ML-r²SCAN predicts that MnCo2Ga3 (P4/mmm) has a mean phonon frequency of 185 cm^-1.